Rough figures, taken from calculations and perturbed at random

| formula | space group | system | functional | remark | result |
|---|---|---|---|---|---|
| 4H-silicon carbide | - | carbon on the silicon site neighboring scandium at the silicon position | approximate hybrid DFT (HSE06) | - | binding energy of the complex for C_Si (q = 0) + Sc_Si (q = 0) + h⁺ → (C_Si–Sc_Si) (q = +1) (energy cost of separating the pair) 0.92 eV |
| GaAs (gallium arsenide) | - | gallium on the arsenic site neighboring gallium on the arsenic site | approximate hybrid DFT (HSE06) | - | binding energy of the complex for Ga_As (q = 0) + Ga_As (q = 0) → (Ga_As–Ga_As) (q = 0) (energy cost of separating the pair) 0.85 eV |
| Si (silicon) | - | substitutional bismuth neighboring the carbon interstitial | approximate hybrid DFT (HSE06) | the host may rearrange around Bi_Si–C_i(0) | binding energy of the complex for neutral pair from neutral constituents (energy cost of separating the pair) 0.97 eV |
| polar orthorhombic hafnium oxide | Pca21, No. 29 | fluorine at the oxygen position neighboring zirconium at the hafnium position | approximate hybrid DFT (HSE06) | some electrons of F_O–Zr_Hf(-3) may be the host's own | binding energy of the complex for F_O (q = -1) + Zr_Hf (q = -1) + e⁻ → (F_O–Zr_Hf) (q = -3) (energy cost of separating the pair) 1.41 eV |
| hexagonal germanium dioxide | - | hafnium at the germanium position neighboring an oxygen-site vacancy | approximate hybrid DFT (HSE06) | - | binding energy of the complex for Fermi energy at mid-gap (energy cost of separating the pair) 0.1 eV |
| GaN (gallium nitride) | - | calcium at the gallium position neighboring a gallium interstitial | approximate hybrid DFT (HSE06) | - | binding energy of the complex for Ca_Ga (q = -1) + Ga_i (q = +3) → (Ca_Ga–Ga_i) (q = +2) (energy cost of separating the pair) 2.92 eV |
| rhombohedral perovskite lanthanum aluminate | - | nitrogen at the oxygen position neighboring an oxygen-site vacancy | approximate hybrid DFT (HSE06) | - | binding energy of the complex for N_O (q = -1) + V_O (q = 0) → (N_O–V_O) (q = -1) (energy cost of separating the pair) 0.29 eV |
| alpha-quartz SiO2 | P3221 | B on Si's site next to C on O's site | approximate hybrid DFT (HSE06) | B_Si–C_O(-3) has rearranged away from the named sites; B_Si–C_O(-3) may not be converged | binding energy of the complex for Fermi energy at the conduction band edge (energy cost of separating the pair) -1.48 eV |
| ZnO (zinc oxide) | - | chlorine at the oxygen position neighboring indium at the zinc position | approximate hybrid DFT (HSE06) | - | binding energy of the complex for neutral pair from neutral constituents (energy cost of separating the pair) -1.07 eV |
| wurtzite AlN | P63mc | Hf on Al's site next to Si on Al's site | approximate hybrid DFT (HSE06) | - | binding energy of the complex for Hf_Al (q = -1) + Si_Al (q = +1) → (Hf_Al–Si_Al) (q = 0) (energy cost of separating the pair) 0.81 eV |
| diamond-cubic Ge | Fd-3m | B on Ge's site next to Bi on Ge's site | approximate hybrid DFT (HSE06) | - | binding energy of the complex for B_Ge (q = -1) + Bi_Ge (q = +1) → (B_Ge–Bi_Ge) (q = 0) (energy cost of separating the pair) 0.42 eV |
| bixbyite indium oxide | Ia-3, No. 206 | indium-site vacancy neighboring the fluorine interstitial | approximate hybrid DFT (HSE06) | v_In–F_i(-2) can rearrange into a lower defect; the host may rearrange around v_In–F_i(-2); v_In–F_i can rearrange into a lower defect; F_i can rearrange into a lower defect | binding energy of the complex for V_In (q = -1) + F_i (q = -1) → (V_In–F_i) (q = -2) (energy cost of separating the pair) 1.09 eV |